Machine-learning estimates, not calculations

formula  method  remark  work of separation [J/m²]
cubic Ir3Ge7(100)/cubic ThSe(100) interface  estimated r2SCAN+rVV10  -  1.9
K(110)/YTaO4(−111) interface  estimated r2SCAN+rVV10  this method failed a lab check: a work of adhesion's change between two substrates  0.61
P63/mmc Ti2GaC(0001) on R-3m Ba3Nb2O8(0001)  estimated r2SCAN+rVV10  this method failed a lab check: work of separation  1.09
P6/mmm LaZn5(0001) on P4/mmm TiAl(001)  estimated r2SCAN+rVV10  -  3.72
cubic LiZn(100)/hexagonal NiSb(10-11) interface  estimated r2SCAN+rVV10  -  2.3
Fm-3m NaBr(100) on P42/mnm SnO2(100)  estimated r2SCAN+rVV10  -  0.29
orthorhombic SrRuO3(010)/orthorhombic GdScO3(001) interface  estimated r2SCAN+rVV10  this method failed a lab check: work of separation  2.21
tetragonal Mo3B2(110)/orthorhombic NiGe(101) interface  estimated r2SCAN+rVV10  -  4.04